* BaLiSeF [P4/nmm], vanadium on the Li site: ML-HSE06 hybrid DFT (remark: further charges may be stable) (0/1−) thermodynamic transition level above the valence band edge 3.4 eV
* Cu₂ZnSnSeS₃ [P1], N on the Se site: ML-HSE06 hybrid DFT (remark: further charges may be stable) (0/1−) thermodynamic transition level above the valence band edge 0.2 eV
* BaCa₅Te₆ [C2/m], Na on the Ba site: ML-r2SCAN+rVV10 with HSE06 band edges (remark: further charges may be stable) (0/1−) thermodynamic transition level above the valence band edge 0.1 eV
* AgGaP₂Se₆ [P-31c], Sb on the Se site: ML-r2SCAN+rVV10 with HSE06 band edges (remark: further charges may be stable) (0/1−) thermodynamic transition level above the valence band edge 0.9 eV